Calculated results with some random noise added

Q: What does approximate HSE06 give for a single Sc atom replacing Hf next to the Ta-on-Hf substitution in polar orthorhombic HfO2 (remark: some electrons of Sc_Hf–Ta_Hf(-6) may be the host's own; Sc_Hf–Ta_Hf(-6) may not be converged; some electrons of Ta_Hf(-5) may be the host's own; Ta_Hf(-5) may not be converged)?
A: The complex binding energy for total charge -6 is -0.6 eV.

Task: estimate the approximate HSE06 result for substitutional O on the C site and substitutional O on the C site on neighbouring sites in 4H-SiC (remark: O_C–O_C(+4) may not be converged).
Answer: binding energy (positive if they attract) (O_C(+2) + O_C(+2) → O_C–O_C(+4)) -1.13 eV

Q: What does approximate HSE06 give for C on Al's site next to Zr on Al's site in α-Al2O3 (remark: C_Al–Zr_Al(-2) has rearranged away from the named sites; the host may rearrange around C_Al–Zr_Al(-2); the host may rearrange around C_Al(-3))?
A: The fixed-charge binding energy for C_Al(-3) + Zr_Al(+1) → C_Al–Zr_Al(-2) is 2.44 eV.